1. non-crystalline Se-Ga-As (36 at.% Ga and 24 at.% As, balance Se): ML-HSE (remark: a learned potential made the glass) predicted gap without tail states 2.3 eV
2. amorphous Al57As43 oxynitride with 11% N: ML-HSE (remark: a learned potential made the glass) predicted gap with tail states 4.1 eV
3. amorphous Se93Ti7 oxide: ML-r²SCAN (remark: a learned potential made the glass) predicted gap with tail states 2.9 eV
4. non-crystalline aluminum silicon titanium oxide (Al0.62Si0.3Ti0.08O1.69): ML-r²SCAN (remark: a learned potential made the glass) predicted gap with tail states 3.2 eV